Q: What does ML-r²SCAN give for SrFeRh2Au (space group P4/mmm)?
A: The bare Drude plasma energy is 3.33 eV.

Q: What does ML-r²SCAN give for platinum germanide (Pt5Ge) (space group Cmmm, orthorhombic)?
A: The bare Drude plasma energy is 3.97 eV.

Q: What does ML-r²SCAN give for Ba2YAu3Zn4 (space group P-4m2)?
A: The bare Drude plasma energy is 3.50 eV.

Q: What does ML-r²SCAN give for intermetallic CeTa2In4Pt4 (space group Pmmn, orthorhombic)?
A: The bare Drude plasma energy is 2.74 eV.

Task: estimate the ML-r²SCAN result for BaO4Al9 (space group R-3m, rhombohedral).
Answer: bare Drude plasma energy 3.10 eV

Q: What does ML-r²SCAN give for Ca2Zr6Sc12InCu2Ni (space group R-3, rhombohedral)?
A: The bare Drude plasma energy is 1.63 eV.

Q: What does ML-r²SCAN give for intermetallic ErCaAl2Pb2 (space group P-3m1, trigonal)?
A: The bare Drude plasma energy is 3.82 eV.

Q: What does ML-r²SCAN give for intermetallic Sr4PdPt (space group I4_1/amd, tetragonal)?
A: The bare Drude plasma energy is 1.90 eV.

Task: estimate the ML-r²SCAN result for chromium lanthanum nickel germanide (CrLaNiGe2) (space group C2/m, monoclinic).
Answer: bare Drude plasma energy 2.22 eV

Q: What does ML-r²SCAN give for CaZn2In9 (space group R-3m)?
A: The bare Drude plasma energy is 6.18 eV.

Task: estimate the ML-r²SCAN result for La2Rh3PdRu2 (space group P3m1).
Answer: bare Drude plasma energy 3.35 eV

Task: estimate the ML-r²SCAN result for gold chromium telluride (AuCr4Te8) (space group F-43m, cubic).
Answer: bare Drude plasma energy 2.54 eV

Task: estimate the ML-r²SCAN result for intermetallic Ca3Pd2Cu7 (space group R-3m, rhombohedral).
Answer: bare Drude plasma energy 4.64 eV

Q: What does ML-r²SCAN give for intermetallic Mo5CoIr4 (space group P4/mmm, tetragonal)?
A: The bare Drude plasma energy is 6.24 eV.

Q: What does ML-r2SCAN+rVV10 give for intermetallic Y2Pd4AgBi3 (space group P-4m2, tetragonal)?
A: The bare Drude plasma energy is 3.69 eV.

Q: What does ML-r²SCAN give for intermetallic SrAu4GaIn (space group I-4m2, tetragonal)?
A: The bare Drude plasma energy is 5.05 eV.

Task: estimate the ML-r²SCAN result for intermetallic V2Fe9Al (space group P4/mmm, tetragonal).
Answer: bare Drude plasma energy 3.33 eV

Q: What does ML-r²SCAN give for intermetallic Ba3Nb3Al4Cu (space group R3m, rhombohedral)?
A: The bare Drude plasma energy is 2.14 eV.

Task: estimate the ML-r²SCAN result for BaTa3W3N9 (space group P31m).
Answer: bare Drude plasma energy 1.93 eV

Task: estimate the ML-r²SCAN result for intermetallic Sr3PdZn (space group P2_1/m, monoclinic).
Answer: bare Drude plasma energy 2.84 eV

Q: What does ML-r²SCAN give for titanium iridium selenide (Ti2Ir3Se) (space group R-3m, rhombohedral)?
A: The bare Drude plasma energy is 3.16 eV.

Task: estimate the ML-r²SCAN result for Ba2Sr4Mg12AgSn2Au9 (space group P-4m2, tetragonal).
Answer: bare Drude plasma energy 3.78 eV

Q: What does ML-r²SCAN give for intermetallic SrY12Ag6 (space group Im-3, cubic)?
A: The bare Drude plasma energy is 1.35 eV.

Task: estimate the ML-r2SCAN+rVV10 result for intermetallic BaSr3Ir (space group Cmc2_1, orthorhombic).
Answer: bare Drude plasma energy 2.03 eV

Task: estimate the ML-r²SCAN result for Ca8La3Y4Si5Pd10 (space group P1).
Answer: bare Drude plasma energy 1.77 eV

Q: What does ML-r²SCAN give for Hf3Rh4In (space group R-3m)?
A: The bare Drude plasma energy is 3.90 eV.

Task: estimate the ML-r2SCAN+rVV10 result for BaSrGa2Bi (space group Imm2).
Answer: bare Drude plasma energy 2.35 eV

Q: What does ML-r²SCAN give for ZnTaN2 (space group P3m1)?
A: The bare Drude plasma energy is 4.11 eV.

Task: estimate the ML-r2SCAN+rVV10 result for lanthanum copper antimonide (LaCuSb) (space group I4_1md, tetragonal).
Answer: bare Drude plasma energy 2.63 eV

Q: What does ML-r²SCAN give for intermetallic YMgAgAu (space group F-43m, cubic)?
A: The bare Drude plasma energy is 5.96 eV.

Q: What does ML-r²SCAN give for Ti9Pt2N3O (space group F-43m, cubic)?
A: The bare Drude plasma energy is 2.07 eV.

Task: estimate the ML-r2SCAN+rVV10 result for BaPtBi3 (space group Amm2).
Answer: bare Drude plasma energy 3.59 eV